Estimates for ideal, clean interfaces

{"formula": "TaN (10-10) [P-6m2]/hexagonal NiSb (10-11) stack", "xc": "surrogate r2SCAN+rVV10", "ideal work of separation [J m-2]": 1.7}
{"formula": "cubic Fe (110)/inverse perovskite Ti3AlN (110) stack", "xc": "surrogate r2SCAN+rVV10", "ideal work of separation [J m-2]": 4.65}
{"formula": "orthorhombic V2B3 (010)/cubic CdTe (100) stack", "xc": "surrogate r2SCAN+rVV10", "remark": "this method failed a lab check: work of separation", "ideal work of separation [J m-2]": 1.97}
{"formula": "orthorhombic RuB2 (100)/cubic Rb2Te (111) stack", "xc": "surrogate r2SCAN+rVV10", "remark": "this method failed a lab check: work of separation", "ideal work of separation [J m-2]": 0.58}
{"formula": "β-Co (110)/orthorhombic SrSn (010) stack", "xc": "surrogate r2SCAN+rVV10", "ideal work of separation [J m-2]": 1.67}
{"formula": "orthorhombic Pd3Te2 (110)/cubic Pd3Sn (100) stack", "xc": "surrogate r2SCAN+rVV10", "ideal work of separation [J m-2]": 2.56}
{"formula": "antifluorite Rh2P (111)/rhombohedral YI3 (0001) stack", "xc": "surrogate r2SCAN+rVV10", "remark": "this method failed a lab check: work of separation", "ideal work of separation [J m-2]": 0.48}
{"formula": "P63/mmc MnBi(10-10) on P6222 TaGe2(10-10)", "xc": "surrogate r2SCAN+rVV10", "ideal work of separation [J m-2]": 1.8}